Within ML-r²SCAN+rVV10, amorphous Si–La–B–O (23.3 at.% Si, 8.5 at.% La, 3.5 at.% B and 64.7 at.% O) (remark: a learned potential made the glass) is found to have an avg. CN of cations of 4.58.